These calculated values have been blurred a little, so none is exact.

This section concerns the (Y_Zr–C_O) defect complex in baddeleyite (zirconia), whose metastable transition level above valence band (+2/+1) in approximate r²SCAN is 2.29 eV.
The approximate r2SCAN with HSE06 band edges value of the electron barrier for the diamond(100)–Ti3Ir interface (remark: this method failed its lab check) is about 3.67 eV.
When Cu_i in α-quartz silica is treated with approximate PBE0, the transition level above valence band (+2/+1) is 1.8 eV.
For S for Si in plane 2 (site 1, with 4 Si as neighbours) at a contact of amorphous Ti0.33Si0.67 on Si, sample 1, the approximate r2SCAN (VASP, relaxed) segregation energy from the bulk is -1.58 eV.
For InAs0.75Sb0.25/GaSb on GaSb(001), the hole barrier from the first layer into the second at the approximate HSE06 + spin-orbit coupling level of theory is about -0.3 eV.
For the (Ca_Al–Ca_Al) defect complex in alpha-alumina (No. 167) (remark: the host may rearrange around Ca_Al–Ca_Al(+2)), the approximate HSE binding energy (positive if they attract) (Fermi level at the valence band's top) is 0.3 eV.
The migration barrier (in all three dimensions) that approximate HSE assigns to Sb hopping between interstitial positions in diamond-cubic silicon (No. 227, q = +1) (remark: In r2SCAN a form with the displaced host atom further from the guest, or the host further rearranged, lies up to 0.3 eV below the lowest compact form) is about 0.76 eV.
The approximate r²SCAN value of the segregation energy (from the interior of In0.5Al0.5As) for Sc_Al, Sc_Ga or Sc_In at the In0.5Al0.5As/In0.5Ga0.5As(001) interface (at a coverage of 0.72 × 10¹⁴ atoms cm⁻²) is -0.02 eV.
When a Σ5(310) Mo GB with O_Mo at the loose site in a cell enlarged by a factor of 2 is treated with approximate r²SCAN, the segregation energy per defect is about -1.29 eV.
For N on O's site next to Nb on Zr's site in monoclinic ZrO2 (P21/c), we find the approximate PBE0 transition level above valence band (+3/0) to be 2.35 eV.
The table lists the approximate r2SCAN+rVV10 work of separation for the AlB2-type ThNi2(10-10)/tetragonal YSi2(103) interface as 4.6 J/m².
In the case of aluminum replacing germanium or silicon at the interface between the Ge layer and the Si0.25Ge0.75(001) substrate (at a coverage of 1.59 × 10¹⁴ atoms cm⁻²) (remark: the alloy is an ordered stand-in), the partition energy (inside Ge less inside Si0.25Ge0.75) from approximate HSE is about -0.17 eV.
